Estimates, from a fitted model

Columns: ML-estimated melting point [K]; ML-estimated thermal conductivity [W/mK]
AuIO is 716 1.31
K₀.₂Cs₀.₈Cl is 888 0.69
Ga₄Se₃Sn is 986 4.01
Sb₂W (Fd3̄m, No. 227) is 1533 9.8
Cd0.82Sr0.18F2 is 1276 1.55
Li3MgCl5 is 819 1.96
Ga₃Li₃Sb₂Se₉ is 966 1.16
Ca₃O₁₆RhSbSc₆ is 2090 2.53